barium metaphosphate (BaP2O6) in #162 | ML-r2SCAN meta-GGA | static dielectric constant: 10.1
Al2Fe3Si3O12 in #230 | ML-r²SCAN+U, with HSE06's ε∞ | static dielectric constant: 14.1
ordered Hf0.5Zr0.5Se0.5S2.5 in #6 | ML-r²SCAN and r²SCAN+rVV10 | static dielectric constant: 10.5
ordered Rb0.5Na0.5MoO2 in #194 | ML-r²SCAN+U and HSE06 | static dielectric constant: 9.3
FeKSe2 in #15 | ML-r²SCAN and r²SCAN+rVV10 | static dielectric constant: 9.3
Mo2ZnCu2O8 in #146 | ML-r²SCANh | static dielectric constant: 11.6
ordered Ba0.5Sr0.5PWSO9 in #12 | ML-r²SCAN+U and HSE06 | static dielectric constant: 9.4
LiBa4CuO4(CO3)2 in I-42m | ML-r2SCAN meta-GGA | static dielectric constant: 15.4
CaI2F4 in #74 | ML-HSEsol | static dielectric constant: 9.5
TlBO3 in #167 | ML-HSE06 hybrid DFT | static dielectric constant: 12.7
PbSnF6 in #5 | ML-r2SCAN meta-GGA | static dielectric constant: 14.9
Sc3NiBS7 in P63 | ML-r²SCAN and HSE06 | static dielectric constant: 15.0
calcium bromide (CaBr2) in #164 | ML-r²SCAN and r²SCAN+rVV10 | static dielectric constant: 5.58
Mo3Ta2BiIn2Mg2Sr2Ba8O30 in #71 | ML-r²SCAN+U | static dielectric constant: 40.2
Sr4Hf5Ge4O22 in C2/m | ML-r²SCANh | static dielectric constant: 12.8
ScSnS3 in P21/c | ML-r2SCAN meta-GGA | static dielectric constant: 25.9
Gd3LiO6 in P-1 | ML-r²SCAN+U, with HSE06's ε∞ | static dielectric constant: 15.2
Al2ScGd9O18 in #72 | ML-r2SCAN meta-GGA | static dielectric constant: 16.0
GaSm4SbS9 in #158 | ML-r²SCAN and r²SCAN+rVV10 | static dielectric constant: 18.3
SrAu2O4 in I41/a | ML-r²SCANh | static dielectric constant: 8.7
VCaSi2O7 in #5 | ML-r²SCAN+U and HSE06 | static dielectric constant: 13.8
AlBi3Sb2O11 in #5 | ML-r2SCAN meta-GGA | static dielectric constant: 28.9
AlInZn4MgO8 in #12 | ML-r2SCAN meta-GGA | static dielectric constant: 10.2
La2(SO4)3 in C2/c | ML-r2SCAN meta-GGA | static dielectric constant: 8.7
Ga2ZnGeN4 in #26 | ML-r2SCAN meta-GGA | static dielectric constant: 10.0
SrMn2O4 in Pbcm | ML-r²SCAN+U, with HSE06's ε∞ | static dielectric constant: 12.8
TaCs3Te3S in #160 | ML-HSEsol | static dielectric constant: 6.29
In6Mg7Se6S10 in #24 | ML-r²SCAN and r²SCAN+rVV10 | static dielectric constant: 8.4
Ti2Cu3LiO6 in #193 | ML-r²SCAN+U and HSE06 | static dielectric constant: 19.3
In3ScSe6 in #162 | ML-r²SCAN and r²SCAN+rVV10 | static dielectric constant: 13.7
sodium indate (NaInO2) in #33 | ML-r2SCAN meta-GGA | static dielectric constant: 6.7
Cd4CaSe5 in #160 | ML-r²SCAN and r²SCAN+rVV10 | static dielectric constant: 8.8